None of the values below was calculated or measured; each is a machine-learned estimate of what the named method would yield. Some random noise has been added.

Note on one Ga atom in place of a host Ge atom at the plane of contact between Pd5B2 (relaxed from COD 1525620) and Ge(001) (remark: an idealized interface): interfacial segregation energy with ML-r2SCAN is -0.7 eV.
If ML-r2SCAN is used for Te on a host lattice site at the plane of contact between NbB (relaxed from COD 1511254) and Si(111) (remark: an idealized interface), the resulting best-site segregation energy (interface minus semiconductor interior) is -1.4 eV.
Q: What is the ML-HSE06 neutral complex binding energy for the nearest-neighbour configuration of the In monovacancy and Te on the As sublattice in InGaAs2? A: about 1.06 eV.
Applied to Sb occupying one Ga site in the first coordination shell of Ni on the Ga sublattice in zinc-blende GaP, ML-HSE06 gives the neutral complex binding energy as 0.9 eV.
Based on ML-HSE06, the defect-defect binding energy for one Nb atom in place of a host W atom and an extra Ti atom between lattice sites in adjacent positions in the bulk 2H-WS2 lattice (remark: all defects neutral) is estimated at 1.60 eV.
System: the interface between Ni(001) and B-type pentoxide-type Nb2O5(110) containing H impurities at 6.8e14 cm⁻² (remark: not checked against measurements); functional: ML-r2SCAN; relaxed work of adhesion: 0.84 J/m2.
Evaluating the pair binding energy for an extra F atom between lattice sites next to the Ru interstitial in BAs (F-43m) (remark: all defects neutral) with ML-HSE06 gives 1.8 eV.
ML-r2SCAN+rVV10 puts the separation energy per unit area (after relaxation, impurity kept on the side that minimizes the energy) for the Rh(001)/La2O3(0001) (A-type sesquioxide structure) stack with a sheet density of 1.0e15 N atoms per cm² between the layers (remark: this method failed a lab check: a work of adhesion's change between two substrates) at about 0.9 J/m².
Method: ML-r2SCAN; property: relaxed work of separation (cost per unit area of detaching the film, with the impurity on the more favourable face); structure: the Co(0001)/N-ended δ-MoN-type MoN(11-20) junction incorporating 1.3e15 atoms/cm² of O (remark: not checked against measurements); value: 0.2 J/m2.
ML-r2SCAN predicts the bulk-to-interface segregation energy for interstitial Nb at the boundary between SiGe(001) and a film of Lu (hcp) (remark: an idealized interface) to be -1.1 eV.
The short answer is that the ML-HSE06 binding energy (separated minus paired, all defects neutral) for a pair of adjacent defects in Ge comprising the S interstitial and substitutional Co is 0.8 eV.
Evaluating the segregation energy per atom (most stable interface position minus a position inside the semiconductor) for an interface between ScCu2Ga and Ge(001) containing substitutional C on the Ge site (remark: an idealized interface) with ML-r2SCAN gives about -1.2 eV.
The ML-r2SCAN data give the relaxed film-substrate work of separation for the interface between V(110) and rock salt-type NaF(001) containing Si at a coverage of 1/3 ML (remark: not checked against measurements) as 0.24 J/m².
ML-r2SCAN+rVV10 puts the work of adhesion (energy per area to part the interface into relaxed surfaces, leaving the impurity where the energy is lower) for Cr(110)/α-cristobalite-type SiO2(101) with 4.9 N atoms per square nanometre between film and substrate (remark: this method failed a lab check: a work of adhesion's change between two substrates) at 0.3 J/m2.
Method: ML-r2SCAN; property: segregation energy (best interface site versus semiconductor bulk, negative values favour pile-up); structure: Ga occupying one Si site at the amorphous ScTaO4/SiGe(001) interface (remark: an idealized interface; a learned potential made the glass); value: about 0.1 eV.
Going by ML-HSE06, the total binding energy (energy released on assembling the neutral cluster from isolated neutral defects) for a vacancy whose nearest neighbours include one B and three P in germanium should be 4.5 eV.
With the ML-r2SCAN functional, the bulk-to-interface segregation energy for an interface between Ti and Si(001) containing interstitial Pt (remark: an idealized interface) works out to -2.8 eV.
This section concerns TiN(001) in contact with B-ended CuAl2-type Ta2B(001) across an interface containing 0.28 ML of S (remark: this method has passed no lab check, and failed one on pairs that react), whose work of separation (relaxed, with the impurity staying on whichever surface gives the lower energy) in ML-r2SCAN+rVV10 is about 1.2 J/m2.
